Rough figures, taken from calculations and perturbed at random.

Using approximate r2SCAN+rVV10 with HSE06 band edges, we find that the valence-band offset (bottom layer minus the top layer) for a SnS/GeS heterobilayer (remark: this method failed a lab check: barrier for holes) is about -0.73 eV.
Within the approximate r2SCAN+rVV10 with HSE06 band edges approximation, the valence-band offset (bottom layer minus the top layer) for a SnS/ZrNBr heterobilayer (remark: this method failed a lab check: barrier for holes) takes the value -1.76 eV.
If you need the valence-band offset (bottom layer minus the top layer) for a GaS/InSe heterobilayer (remark: this method failed a lab check: barrier for holes), approximate r2SCAN+rVV10 with HSE06 band edges gives about 0.5 eV.
According to approximate r2SCAN+rVV10 with HSE06 band edges, the valence-band offset (bottom layer minus the top layer) for a GaSe/SnSe<sub>2</sub> heterobilayer (remark: this method failed a lab check: barrier for holes) equals about -0.09 eV.
Method: approximate r2SCAN+rVV10 with HSE06 band edges; property: valence-band offset (bottom layer minus the top layer); structure: a CH/BiOCl heterobilayer (remark: this method failed a lab check: barrier for holes); value: about -2.91 eV.
Based on approximate r2SCAN+rVV10 with HSE06 band edges, the valence-band offset (bottom layer minus the top layer) for a MoTe<sub>2</sub>/PtSeS heterobilayer (remark: this method failed a lab check: barrier for holes) is estimated at -1.46 eV.
For a MoSi<sub>2</sub>N<sub>4</sub>/GeI<sub>2</sub> heterobilayer (remark: this method failed a lab check: barrier for holes), the approximate r2SCAN+rVV10 with HSE06 band edges valence-band offset (bottom layer minus the top layer) is -0.8 eV.
The entry for CaFI on In2Se3-oct (remark: this method failed a lab check: barrier for holes) records the approximate r2SCAN+rVV10 with HSE06 band edges valence-band offset (bottom layer minus the top layer) as about 0.62 eV.
Property: valence-band offset (bottom layer minus the top layer); system: a PbI<sub>2</sub>/ZrNI heterobilayer (remark: this method failed a lab check: barrier for holes); approximate r2SCAN+rVV10 with HSE06 band edges value: 1.65 eV.
Q: What is the approximate r2SCAN+rVV10 with HSE06 band edges valence-band offset (bottom layer minus the top layer) for Sb2Te3 on ZrSe3 (remark: this method failed a lab check: barrier for holes)? A: about -1.01 eV.
